Estimates, from a fitted model

ML-estimated band gap [eV]:
Ta2H15N6Cl6.9F0.1, 3.77
CuAl2PSe2, 2.40
Ca3LaH3SeF4, 3.77
NbAgSe3, 0.54
Si0.51Te0.2Pb0.8S0.49, 0.86
Cs0.15K0.85F, 10.20
Se0.2O0.8, 4.05
MgIn8Te13, 1.10